Throughout this document, values are a machine-learned model's estimates of what the named functional would produce, not calculations or measurements. Some random noise has been added.

In the case of a substitutional platinum dopant neighboring a substitutional carbon dopant in diamond cubic Si, the pairing energy (neutral pair from neutral constituents, positive = bound) from ML-hybrid DFT (HSE06) is about 0.5 eV.
ML-DFT (r2SCAN) | carbon substituting for Ge where palladium monogermanide meets germanium(001) (remark: an idealized interface) | best-site segregation energy (interface minus semiconductor interior) | about -0.4 eV
Evaluating the work of separation (relaxed, with the impurity staying on whichever surface gives the lower energy) for tin(100) on zinc tungstate (010) with fluorine at a dose of 2.2e14 cm^-2 trapped beneath the film (remark: this method failed a lab check: a work of adhesion's change between two substrates) with ML-r²SCAN+rVV10 gives 0.5 J m⁻².
In this work, the segregation energy (dopant energy at the best interface site minus that inside the semiconductor) for selenium occupying one Ge site at the boundary between germanium(110) and a film of trimolybdenum silicide (remark: an idealized interface) at the ML-DFT (r2SCAN) level is -2.3 eV.
Modelling the copper(001)/dimolybdenum nitride (001) boundary decorated with 8.9e14 atoms/cm² of fluorine (remark: not checked against measurements) with ML-DFT (r2SCAN), one finds that the film-substrate work of separation (including relaxation, with the impurity remaining on the surface where it is more stable) is about 0.81 J m⁻².
Here the total neutral-cluster binding energy for a dopant-vacancy complex of composition Bi2MgV in diamond-cubic Ge is given by ML-hybrid DFT (HSE06) as about 4.7 eV.
Our ML-DFT (r2SCAN) estimate of the solute segregation energy (energy with the dopant at its preferred interface site less that with it in the semiconductor) for one nickel atom in an interstitial position at an interface site in the calcium/silicon(111) stack (remark: an idealized interface) is about -0.31 eV.
For the Ag_i–Si_O center in alpha-alumina (R-3c, rhombohedral), we find the ML-hybrid DFT (HSE06) binding energy Eb for neutral defects (energy released on pairing) to be 4.7 eV.
For a system consisting of a vacancy of Al next to interstitial Ru in wurtzite AlN (P63mc), the ML-hybrid DFT (HSE06) binding energy (positive means attraction) for neutral pair from neutral constituents is 9.0 eV.
The binding energy (positive if they attract) (between neutral defects) that ML-hybrid DFT (HSE06) assigns to a defect pair of Mg substituting for Ga and Pt substituting for Ga (Mg_Ga–Pt_Ga) in zinc-blende GaSb is 0.2 eV.
What does ML-hybrid DFT (HSE06) give for the pair binding strength (energy by which the neutral pair lies below its separate neutral constituents) of the first-neighbour pair formed by the As_Mo substitutional defect and an adsorbed palladium atom in 1L-MoS<sub>2</sub>? 2.43 eV.
